These notes report only estimates from a machine-learned model of what the named methods would give, not calculations or measurements. Some random noise has been added.

Next is Ti at an interstitial site where MoSi2 (MoSi2 type) meets Ge(111) (remark: an idealized interface), where ML-r2SCAN puts the interfacial segregation energy (energy at the preferred interface site, taking the semiconductor interior as zero) at -2.4 eV.
The predicted pairwise binding energy for a single H interstitial directly beside substitutional Se on the O site in tetragonal SrTiO3 (remark: all defects neutral), using ML-HSE06, is 0.33 eV.
In this work, the segregation energy per dopant atom for the Fe_i defect at the interface of Ge(001) with an overlayer of LaSi2 (ThSi2 type) (remark: an idealized interface) at the ML-r2SCAN level is about -2.5 eV.
In ML-HSE06, the defect-pair binding energy (all species neutral, positive for attraction) associated with Sb at a site normally held by Se as a nearest neighbour of one Fe atom in an interstitial position in bulk 2H-WSe2 is 1.61 eV.
Entry for the Li_i defect and interstitial H side by side in silicon: ML-HSE06 complex binding energy (sum of the two neutral formation energies minus that of the neutral pair) = 0.9 eV.
This section concerns a defect pair in bulk hexagonal BN with a single In atom replacing B next to one C atom in an interstitial position, whose neutral-pair binding energy (positive when the pair is more stable than its separate neutral parts) in ML-HSE06 is 1.0 eV.
ML-HSE06 puts the pair binding energy for SiGe containing interstitial Sc and N substituting for Si as nearest neighbours (remark: all defects neutral) at 2.7 eV.
Entry for Tl(0001) on C40-type TaSi2(10-11) with 12.9 atoms/nm² of Mg between them (remark: this method has passed no lab check, and failed one on pairs that react): ML-r2SCAN+rVV10 relaxed adhesion energy (work per area to split the interface, minimized over which surface keeps the impurity) = 1.3 J/m².
We consider the interface between Zn(0001) and β-gallia-type Ga2O3(100) containing Cl at 0.44 monolayer coverage (remark: not checked against measurements), for which the ML-r2SCAN relaxed work of adhesion is 0.1 J/m2.
Within ML-HSE06, the binding energy (separated minus paired, all defects neutral) for the Be-on-Hf substitution paired with an interstitial Al atom at nearest-neighbour distance in HfSiO4 (I41/amd) comes to 9.6 eV.
Next is substitutional O and the Ti interstitial side by side in diamond, where ML-HSE06 puts the neutral binding energy (referenced to the two isolated neutral defects, positive if pairing is favoured) at 6.95 eV.
Density functional theory with ML-r2SCAN puts the best-site segregation energy for B substituting for Si at the buried interface of Er-covered Si(110) (remark: an idealized interface) at about -1.33 eV.
At the ML-r2SCAN level, the relaxed work of separation (cost per unit area of detaching the film, with the impurity on the more favourable face) for Au(001) deposited over a sheet density of 6.4e14 C atoms per cm² on TaB(101) (CrB structure) (remark: not checked against measurements) is about 1.36 J/m².
We report the ML-r2SCAN bulk-to-interface segregation energy for substitutional Zn on the Si site in the interfacial region of amorphous Al2O3/Si3Ge(001) (remark: an idealized interface; a learned potential made the glass) as about -0.2 eV.
Within ML-r2SCAN, the interfacial segregation energy for substitutional Be at the junction of Ni5Ga3 and Si(111) (remark: an idealized interface) comes to -2.06 eV.
Applied to a complex of a single P atom replacing O and an extra Fe atom between lattice sites at nearest-neighbour separation in Sc2O3 (Ia-3) (remark: all defects neutral), ML-HSE06 gives the pairwise binding energy as 3.7 eV.
